# Output of a DFT surrogate for possibly hypothetical materials (not calculations)

When a pair of P_Ga and Ga_P antisite defects in La<sub>3</sub>GaP<sub>4</sub> in Cmc2<sub>1</sub>, orthorhombic (charge: 0) is calculated with ML-DFT (r2SCAN), the energy to exchange two nearby atoms is 1.88 eV. We ran ML-DFT (r2SCAN) on Th3As4 in I-43d and found that its electronic permittivity is 20.4. We ran ML-DFT (r2SCAN) on amorphous In75Sn15Al6Ga4 oxide (remark: a learned potential made the glass) and found that its static dielectric constant is 15.5. When V3Sn on diamond(001) is calculated with ML-r²SCAN with HSE06 band edges (remark: this method failed a lab check), the electron barrier is 3.75 eV. We ran ML-DFT (r2SCAN) on BaYCuO<sub>3</sub> in P2<sub>1</sub>/m, monoclinic (temp. 300 K) and found that its isotopically pure lattice thermal conductivity is 3.6 W/(m K). When RbAlS<sub>2</sub> in I-42d, tetragonal is calculated with ML-HSE06+D3, the formation energy is -1.45 eV per atom. We ran ML-r²SCAN+U on TlLa<sub>4</sub>S<sub>5</sub> in I4/m, tetragonal and found that its predicted band gap is 0.00 eV. We ran ML-DFT (r2SCAN) on Ni<sub>2</sub>Cr in P6/mmm, hexagonal and found that its formation energy is 0.05 eV per atom. When Ni<sub>2</sub>MnF<sub>6</sub> in P4<sub>2</sub>/mnm, tetragonal is calculated with ML-r²SCAN+U, the mean electron effective mass is 2.76 electron masses. We ran ML-r²SCAN+rVV10 on Nb(110)/LiTaO<sub>3</sub>(10−10) (lithium niobate structure) (remark: this method failed a lab check) and found that its work of separation is 1.99 J/m². When YLuO<sub>3</sub>/LaAlO<sub>3</sub>, strained to AgTa<sub>0.25</sub>Nb<sub>0.75</sub>O<sub>3</sub> (001) is calculated with an ML model of a dielectric-dependent hybrid + SOC (remark: this method failed a lab check), the hole barrier from the first layer into the second is 0.33 eV. We ran ML-r²SCAN+rVV10 on P-3m1 SrMg2Bi2(10-11) on C2/c LiTa3O8(010) (remark: this method failed a lab check) and found that its work of separation is 0.91 J/m². We ran an ML model of a learned potential on a-AlSiScO<sub>x</sub> (Al:Si:Sc = 54:40:6) and found that its density is 2.62 g/cm³. We ran an ML model of the study of a defect (r²SCAN, against HSE06's band edges) on an interstitial H atom (H<sub>i</sub>) in ordered Hg<sub>0.5</sub>Cd<sub>0.5</sub>Te<sub>0.5</sub>Se<sub>0.5</sub> in R3m, rhombohedral (remark: further charges may be stable) and found that its defect's formation energy in mid-gap, under the growth that favours it is 1.20 eV. We ran ML-r²SCAN+rVV10 with HSE06 band edges on Fm-3m YSb(100) on C2/m Ga4GeO8(001) (remark: this method failed a lab check) and found that its electron barrier is 0.30 eV. We ran ML-DFT (r2SCAN) on a-Al-Y-O-N (cation ratio Al:Y = 53:47, N/(N+O) = 0.09) (remark: a learned potential made the glass) and found that its formation energy is -3.21 eV/atom.